- tetragonal SrHBr(001)/tetragonal BaZrN$_{2}$(001), coincidence cell 2: ML-r2SCAN+rVV10 with HSE06 band edges valence band offset ΔE$_{v}$ (positive if lower in BaZrN$_{2}$) -4.01 eV
- monoclinic Sr$_{2}$B$_{2}$O$_{5}$(101)/orthorhombic Ba$_{5}$Sb$_{4}$(100): ML-r2SCAN+rVV10 with HSE06 band edges valence band offset ΔE$_{v}$ (positive if lower in Ba$_{5}$Sb$_{4}$) -3.61 eV